compound  space group  method  remark  largest on-site spin moment (sphere-integrated) [μ_B]
orthorhombic La3Co2In9  Immm  ML-r²SCAN  -  1.69
tetragonal NbAlIr2  P4/mmm  ML-r²SCAN  -  0.32
Ca2InCu2SeF2  P6/mmm  ML-r²SCAN  -  0.21
CaCo6P4  P-6m2  ML-r²SCAN  -  0.78
Ta10V5Ag2Au4  I4/mmm  ML-r²SCAN  -  1.15
tetragonal CsRu4O8  I4/m  ML-r²SCAN  -  0.88
Hg2NiSO6  R-3  ML-r²SCAN+U  -  1.71
trigonal Cr2Be9Ga3  P-3m1  ML-r²SCAN  -  2.19
tetragonal MgV2Pd9  P4/mmm  ML-r²SCAN  -  1.62
tetragonal Rb3Co3PdO9  P42/m  ML-r²SCAN+U  -  2.15
tetragonal La2Co3ZrP4  P-4m2  ML-r²SCAN  -  1.00
SmNiTl  P63/mmc  ML-r²SCAN  4f moments left out  0.35
orthorhombic LaCr6Ge6  Amm2  ML-r²SCAN  -  2.99
tetragonal TiCuFe2  P4/mmm  ML-r²SCAN  -  2.41
tetragonal F4Ni3O8  I4/mmm  ML-r²SCAN+U  -  1.55
hexagonal La8Mg2B3Mo6Ru18  P63/mmc  ML-r²SCAN  -  0.33
hexagonal Sc3MnAl3Ga7Cu2B3  P-62m  ML-r²SCAN  -  2.60
Sc6ZnCu  I4/mmm  ML-r²SCAN  -  0.52
Ba3YCr2O8  P1  ML-r²SCAN+U  -  2.26
LaMn4Si12Pt6  P21  ML-r²SCAN  -  2.86
EuMg2TiAg4Pd7  P-6m2  ML-r²SCAN  -  6.61
orthorhombic copper dichloride  Pbca  ML-r²SCAN+U  -  0.60
Ce2Y2Mg3Ga2Co2  P21/m  ML-r²SCAN  -  1.13
PtCu  Cm  ML-r²SCAN  -  0.32
Cs2LiFeCl6  Fm-3m  ML-r²SCAN+U+rVV10  -  4.15
orthorhombic Li3IrO7  Cmcm  ML-r²SCAN  -  0.60
tetragonal Mn(NH2)2  P42/nmc  ML-r²SCAN+U+rVV10  -  4.01
monoclinic MnTl3CuGe2S7  C2  ML-r²SCAN  -  4.21
tetragonal GdNi2Si2  I4/mmm  ML-r²SCAN  -  7.04
ZnNi2PtBr6  P1  ML-r²SCAN+U  -  1.63
triclinic Zr2Co2Zn  P-1  ML-r²SCAN  -  0.94
tetragonal UMnIn5  P4/mmm  ML-r²SCAN  -  3.71